Machine-learning estimates for possibly hypothetical materials (not calculations)

tetragonal AgTl2LiP4 [P4/nbm], calculated at 300 K
functional: ML-r²SCAN+rVV10
frequency at which the normalised accumulated lattice thermal conductivity reaches 50%: 42.6 cm⁻¹

tetragonal SnMnTl2Se4 [I-42m], calculated at 300 K
functional: ML-r²SCAN+rVV10
frequency at which the normalised accumulated lattice thermal conductivity reaches 50%: 35.9 cm⁻¹

orthorhombic V2Mg3S8 [Cmce], calculated at 300 K
functional: ML-r²SCAN
frequency at which the normalised accumulated lattice thermal conductivity reaches 50%: 52.1 cm⁻¹

monoclinic UAg2Ba2Se5 [C2/m], calculated at 300 K
functional: ML-r²SCAN+rVV10
frequency at which the normalised accumulated lattice thermal conductivity reaches 50%: 26.8 cm⁻¹

Ba3SrSb2O9 [P-1], at 300 K
functional: ML-r²SCAN
frequency at which the normalised accumulated lattice thermal conductivity reaches 50%: 63.1 cm⁻¹

Ba3SrPd2F16 [Cmce], at 300 K
functional: ML-r²SCAN
frequency at which the normalised accumulated lattice thermal conductivity reaches 50%: 33.3 cm⁻¹

CaSb2O4 [C2/m], at 300 K
functional: ML-r²SCAN+rVV10
frequency at which the normalised accumulated lattice thermal conductivity reaches 50%: 50.9 cm⁻¹

monoclinic SnNa3Ge3O9F [Cm], calculated at 300 K
functional: ML-r²SCAN
frequency at which the normalised accumulated lattice thermal conductivity reaches 50%: 52.6 cm⁻¹

tetragonal InAgGeSe4 [I-4], calculated at 300 K
functional: ML-r²SCAN+rVV10
frequency at which the normalised accumulated lattice thermal conductivity reaches 50%: 24.1 cm⁻¹

tetragonal RuGaSbS6 [P42nm], calculated at 300 K
functional: ML-r²SCAN
frequency at which the normalised accumulated lattice thermal conductivity reaches 50%: 60.2 cm⁻¹

tetragonal V4CaO9 [P4/n], calculated at 300 K
functional: ML-r²SCAN+U
frequency at which the normalised accumulated lattice thermal conductivity reaches 50%: 71.7 cm⁻¹

tetragonal Be3P2S8 [P-4n2], calculated at 300 K
functional: ML-r²SCAN
frequency at which the normalised accumulated lattice thermal conductivity reaches 50%: 66.6 cm⁻¹

Hf4TiSi2GeO16 [P-1], at 300 K
functional: ML-r²SCAN
frequency at which the normalised accumulated lattice thermal conductivity reaches 50%: 64.2 cm⁻¹

BeRh2Se4 [Fd-3m], at 300 K
functional: ML-r²SCAN
frequency at which the normalised accumulated lattice thermal conductivity reaches 50%: 54.6 cm⁻¹

Na3GdCl6 [Cm], at 300 K
functional: ML-r²SCAN+rVV10
frequency at which the normalised accumulated lattice thermal conductivity reaches 50%: 29.6 cm⁻¹

KLi2In3Te2Se4 [P-3], at 300 K
functional: ML-r²SCAN+rVV10
frequency at which the normalised accumulated lattice thermal conductivity reaches 50%: 30.7 cm⁻¹

trigonal MnAs2O6 [P-31m], calculated at 300 K
functional: ML-r²SCAN+U
frequency at which the normalised accumulated lattice thermal conductivity reaches 50%: 104 cm⁻¹

orthorhombic SnMnK2Te4 [Fddd], calculated at 300 K
functional: ML-r²SCAN+rVV10
frequency at which the normalised accumulated lattice thermal conductivity reaches 50%: 22.3 cm⁻¹

triclinic Bi2Ga3InP2 [P-1], calculated at 300 K
functional: ML-r²SCAN+rVV10
frequency at which the normalised accumulated lattice thermal conductivity reaches 50%: 33.6 cm⁻¹

trigonal ordered ZnSe0.5S0.5 [P3m1], calculated at 300 K
functional: ML-r²SCAN+rVV10
frequency at which the normalised accumulated lattice thermal conductivity reaches 50%: 43.4 cm⁻¹

trigonal Ga3In2As3S3 [P31m], calculated at 300 K
functional: ML-r²SCAN+rVV10
frequency at which the normalised accumulated lattice thermal conductivity reaches 50%: 46.6 cm⁻¹

GdYF6 [Pccn], at 300 K
functional: ML-r²SCAN
frequency at which the normalised accumulated lattice thermal conductivity reaches 50%: 59.0 cm⁻¹

tetragonal Fe2Ba5Si3O16 [P-42c], calculated at 300 K
functional: ML-r²SCAN
frequency at which the normalised accumulated lattice thermal conductivity reaches 50%: 41.9 cm⁻¹

gillespite-type CrBaSi4O10, calculated at 300 K
functional: ML-r²SCAN+U
frequency at which the normalised accumulated lattice thermal conductivity reaches 50%: 114 cm⁻¹

MgS2 [Pa-3], at 300 K
functional: ML-r²SCAN+rVV10
frequency at which the normalised accumulated lattice thermal conductivity reaches 50%: 101 cm⁻¹

triclinic AlZr4Mg4B7O24 [P1], calculated at 300 K
functional: ML-r²SCAN
frequency at which the normalised accumulated lattice thermal conductivity reaches 50%: 78.6 cm⁻¹

orthorhombic Al3NS3 [Pmn21], calculated at 300 K
functional: ML-r²SCAN+rVV10
frequency at which the normalised accumulated lattice thermal conductivity reaches 50%: 94 cm⁻¹

triclinic Ni2PuK4Br4Cl8 [P-1], calculated at 300 K
functional: ML-r²SCAN+U+rVV10
frequency at which the normalised accumulated lattice thermal conductivity reaches 50%: 26.8 cm⁻¹

tetragonal Ca4SbAsS [I4mm], calculated at 300 K
functional: ML-r²SCAN
frequency at which the normalised accumulated lattice thermal conductivity reaches 50%: 48.8 cm⁻¹

triclinic Pb2Bi4O11 [P-1], calculated at 300 K
functional: ML-r²SCAN
frequency at which the normalised accumulated lattice thermal conductivity reaches 50%: 32.1 cm⁻¹

trigonal GaIn3Be4Mg4Te8As4 [P3m1], calculated at 300 K
functional: ML-r²SCAN
frequency at which the normalised accumulated lattice thermal conductivity reaches 50%: 43.6 cm⁻¹

trigonal WAl2O6 [P321], calculated at 300 K
functional: ML-r²SCAN
frequency at which the normalised accumulated lattice thermal conductivity reaches 50%: 69.5 cm⁻¹